# ML estimates for materials that may not exist (not calculations)

* LaAl10Zn2Ga2Au2 (Pm): ML-r²SCAN predicted band gap 0.00 eV
* bilayer PbTl2S4: ML-r2SCAN+rVV10 (remark: this method failed a lab check) interfacial work of separation 0.397 J/m2
* Np2Be12Ag3Sb11 (P1): ML-r2SCAN+rVV10 formation enthalpy -0.09 eV atom⁻¹
* CsK3Ag5Cl13 (Pbca): ML-r2SCAN+rVV10 shear modulus of elasticity 10.0 GPa